Task: estimate the ML-r2SCAN on a learned potential's paths result for S migration by the interstitial mechanism in Ba2CaHf2TiS9 (space group C2) (path: the easiest).
Answer: activation barrier for hopping 0.5 eV

Task: estimate the ML-r2SCAN+rVV10 on a learned potential's paths result for vacancy-mediated Sr self-diffusion in tetragonal Sr2RhH5 (space group I4mm, #107) (ion charge: 2, path: the easiest).
Answer: activation barrier for hopping 1.2 eV